Surrogate-model predictions

[surrogate HSE06] polar orthorhombic HfO2, As_Hf substitution next to Mg substituting for Hf (remark: shallow levels aren't counted): energy of the -3/-5 transition above the valence band top = 5.15 eV
[ML-predicted r2SCAN] wurtzite AlN, +3 state of interstitially diffusing Sc: rate-limiting migration barrier = 1.67 eV
[estimated HSE06] zinc-blende GaP, nearest-neighbour pair of one Ge atom in place of a host Ga atom and Te occupying one P site (remark: shallow levels aren't counted): energy of the +2/0 transition below the conduction band bottom = 0.2 eV
[ML-HSE06] wurtzite GaN (space group P63mc), extra N atom between lattice sites next to a single Li atom replacing Ga: binding energy (positive if they attract) (Li_Ga(0) + N_i(+2) → Li_Ga–N_i(+2)) = 3.71 eV
[ML-predicted r2SCAN] LiTaO3 (space group R3c), Pd migration by the interstitial mechanism, rhombohedral, charge +1: rate-limiting migration barrier = 1.26 eV
[ML-predicted r2SCAN] CdTe (space group F-43m), sulfur migration by the interstitial mechanism, zinc-blende, charge 0: diffusion barrier = 0.59 eV
[ML-estimated HSE06] InP (space group F-43m), Mo(i)(+1), zinc-blende: energy barrier for diffusion (excluding formation) = 1.13 eV
[ML-predicted HSE06] rutile GeO2, Ca_Ge-P_O pair: complex binding energy for total charge +5 = 4.82 eV
[surrogate HSE06] monoclinic ZrO2, one Mg atom in place of a host Zr atom and the In_Zr substitutional defect side by side: pair binding energy (In_Zr(+1) + Mg_Zr(+1) → In_Zr–Mg_Zr(+2)) = 0.65 eV
[ML-estimated r2SCAN] 3C-SiC, interstitial Ca in charge state +2: kinetic barrier to long-range diffusion = 2.28 eV
[ML-estimated HSE06] fluorite CaF2, B in place of one Ca atom paired with Ga replacing a Ca atom (remark: shallow levels aren't counted): energy of the +3/+2 transition below the conduction band bottom = 9 eV
[surrogate HSE06] α-Al2O3, N on O's site next to S on O's site: pair binding energy at total charge +2 = 1.77 eV